Rough figures, taken from calculations and perturbed at random.

Approximate r²SCAN+rVV10 with HSE06 band edges hole barrier for a film of tetragonal PdHg(111) on cubic ErNiSb(110) (remark: this method failed a lab check: a barrier's change between two metals on one substrate; 4f levels left out): 0.32 eV.
The approximate HSE06 hybrid DFT shift of the band offsets (Si0.5Ge0.5 less Ge) for Pb substituting for Ge or Si at the interface between Si0.5Ge0.5 and the Ge(001) substrate (1.55·10¹⁴ at./cm²) (remark: the alloy is an ordered stand-in) is about 0.00 eV.
For Si0.875Sn0.125/Si0.4375Ge0.5625 on Si(001), we find the approximate HSE06 with spin–orbit coupling hole barrier from the first layer into the second to be -0.24 eV.
[approximate HSE06 hybrid DFT] The metastable transition level above valence band (0/-1) for V_Ga in beta-Ga2O3 (remark: v_Ga can rearrange into a lower defect) is about 1.17 eV.
Result for an In_Sn-Zn_Sn pair in rutile SnO2 (remark: the host may rearrange around In_Sn–Zn_Sn(0)), approximate HSE06 hybrid DFT level, binding energy (positive if they attract) (between neutral defects): about 1.2 eV.
In the case of a Mg_Si-Zr_Si pair in quartz (SiO2) (#154) (remark: Mg_Si–Zr_Si(0) has rearranged away from the named sites; the host may rearrange around Mg_Si–Zr_Si(0); the host may rearrange around Mg_Si(0)), the binding energy (positive if they attract) (between neutral defects) from approximate HSE06 hybrid DFT is about 2.1 eV.
With the approximate HSE06 with spin–orbit coupling functional, the electron barrier from the first layer into the second for the interface of Hg0.25Zn0.75S0.0625Te0.9375 with ZnTe (substrate: ZnTe(001)) works out to about 0.44 eV.
We report the approximate LDA (Quantum ESPRESSO, on a learned potential's structure, mesh ang: 32) segregation energy per defect for a (10-11) grain boundary in Ru with C in hole 1 as about -0.29 eV.
We consider a Ta_Sn-V_Sn pair in rutile SnO2 (#136) (remark: Ta_Sn–v_Sn(+1) can rearrange into a lower defect; the host may rearrange around Ta_Sn–v_Sn(+1); Ta_Sn–v_Sn can rearrange into a lower defect; v_Sn(0) can rearrange into a lower defect; the host may rearrange around v_Sn(0); v_Sn can rearrange into a lower defect), for which the approximate r2SCAN meta-GGA binding energy (positive if they attract) (Ta_Sn(+1) + v_Sn(0) → Ta_Sn–v_Sn(+1)) is about 1.00 eV.
Method: approximate HSE06 hybrid DFT; property: binding energy (positive if they attract) (Fermi level at the conduction band's bottom); structure: an Al_Hf-Ti_Hf pair in orthorhombic HfO2 (#29) (remark: Al_Hf–Ti_Hf(-8) may not be converged; some electrons of Al_Hf–Ti_Hf(-8) may be the host's own); value: 0.25 eV.
Next is B in place of Al or Ga at the interface of Al0.25Ga0.75N on GaN(0001) (2.85×10¹⁴ per cm²), where approximate r2SCAN meta-GGA puts the energy relative to the main interface site (in place of Ga, in the third atomic layer of GaN) at 0.1 eV.
